Output of a DFT surrogate:

a-Ta–Ge–Te–Se (28 at.% Ta, 6 at.% Ge, 14 at.% Te and 52 at.% Se) by ML-r2SCAN+rVV10 (remark: a learned potential made the glass) → E-modulus 36 GPa
a-SiCaON (32.9 at.% Si, 6.3 at.% Ca, 38.3 at.% O and 22.5 at.% N) by ML-r2SCAN+rVV10 (remark: a learned potential made the glass) → E-modulus 116 GPa
a-SiGeAlON (32.6 at.% Si, 5.1 at.% Ge, 1.6 at.% Al, 26.7 at.% O and 34 at.% N) by ML-r2SCAN+rVV10 (remark: a learned potential made the glass) → E-modulus 167 GPa
amorphous Si93Pd7 oxynitride with 22% N by ML-r2SCAN+rVV10 (remark: a learned potential made the glass) → E-modulus 98 GPa
amorphous Ni–Nb–B alloy (79 at.% Ni, 9 at.% Nb and 12 at.% B) by ML-r2SCAN meta-GGA (remark: a learned potential made the glass; the modulus is about 15% above a fully relaxed glass's) → E-modulus 133 GPa
amorphous Zr52P48 oxide by ML-r2SCAN+rVV10 (remark: a learned potential made the glass) → E-modulus 78 GPa
amorphous Ge21Sb20Se59 by ML-r2SCAN+rVV10 (remark: a learned potential made the glass) → E-modulus 19 GPa
amorphous Si43Te51S6 by ML-r2SCAN+rVV10 (remark: a learned potential made the glass) → E-modulus 23 GPa
a-W–In–Se (31 at.% W, 15 at.% In and 54 at.% Se) by ML-r2SCAN+rVV10 (remark: a learned potential made the glass) → E-modulus 43 GPa
a-SiLaZrON (19.3 at.% Si, 15.6 at.% La, 2.2 at.% Zr, 55.3 at.% O and 7.5 at.% N) by ML-r2SCAN+rVV10 (remark: a learned potential made the glass) → E-modulus 85 GPa
a-TiHfSrON (36 at.% Ti, 4.7 at.% Hf, 2.1 at.% Sr, 4 at.% O and 53.1 at.% N) by ML-r2SCAN+rVV10 (remark: a learned potential made the glass) → E-modulus 168 GPa
a-Ag–Ge–Se–S (18 at.% Ag, 58 at.% Ge, 12 at.% Se and 12 at.% S) by ML-r2SCAN+rVV10 (remark: a learned potential made the glass) → E-modulus 57 GPa